Estimates, from a fitted model

Columns: ML-estimated Young's modulus [gigapascals]; ML-estimated bulk modulus B [GPa]
YRh3B0.6C0.4 = 209 192
B2Mo5Ge = 361 272
Ti0.02Hf0.98N0.98 = 411 265
Mn3Bi2 = 51 39.8
Ta0.98Ti0.588Nb0.392V0.04C2 = 515 300
Kr0.92Os0.08 (Fm-3m) = 7.2 5.7
Ga6Si7Ni16 = 179 172
Ti0.58Fe2.42 (P6_3/mmc, hexagonal) = 207 167
Fe0.9Ni0.1 = 182 146
Mn0.01P2Os0.99 (Pnnm, orthorhombic) = 369 208
Y10Si8Pd3C = 150 97
Nd2Ge2O7 = 148 133
Be3WN4 = 277 190
Zr0.4La0.6O1.926 = 204 153
Mn2AlSi2 = 229 134
TaCo = 247 243
GdCo = 80 65
Ti0.36Ta0.43V0.21Ge0.01C0.99 = 495 280
Zn0.3Cd0.7S = 58 64
SrGa = 46.3 32.3
TeC2O6 (C2/c, monoclinic) = 41.7 29.3
NGe = 147 84
ZnGa6Te10 = 48.6 36.3
Hf6HgO23Sm6Sr = 207 169